Surrogate-model predictions

ML-estimated r2SCAN+rVV10 predicts that Ta3N5(023) covered by Cu(110) (remark: this method failed a lab check: work of separation) has a W_sep of 1.74 J/m^2.
ML-estimated r2SCAN+rVV10 predicts that Cu2ZnGeS4(001) covered by Hf2N2S(0001) has a W_sep of 0.79 J/m^2.